These calculated values have been blurred a little, so none is exact

approximate HSE06 run on monoclinic HfO2 (P21/c), In on the Hf sublattice adjacent to a single Cu interstitial (remark: the host may rearrange around In_Hf–Cu_i(-2)) finished: ε(0/-2) above the valence band maximum = 5.01 eV